{"formula": "ZrH2(101) on a ScN(100) substrate", "xc": "ML-r2SCAN+rVV10 with HSE06 band edges", "remark": "this method failed a lab check", "φ_Bn [eV]": -0.12}